Estimated by a model fitted to DFT

We ran ML-HSE06 on Si on O's site next to interstitial O in HfO2 [Pca21] and found that its E_bind (positive = bound) for Si_O[2−] + O_i[2−] → (Si_O-O_i)[4−] is 0.25 eV.
When the P_Si–Co_i complex in 3C-silicon carbide [F-43m, cubic] is calculated with ML-HSE06 (remark: shallow levels aren't counted), the trap level E_t − E_v (0/+) is 2.19 eV.
When I on N's site next to Li on Ga's site in wurtzite GaN [P63mc] is calculated with surrogate HSE06, the E_bind (positive = bound) for neutral defects is 7.27 eV.
We ran ML-HSE06 on the As_O–Mo_Ga complex in monoclinic gallium oxide and found that its E_bind (positive = bound) for As_O[4+] + Mo_Ga[3+] → (As_O-Mo_Ga)[7+] is -2.53 eV.
When barium interstitial migration in corundum alumina (2+ charge state) is calculated with surrogate r2SCAN, the migration barrier is 3.37 eV.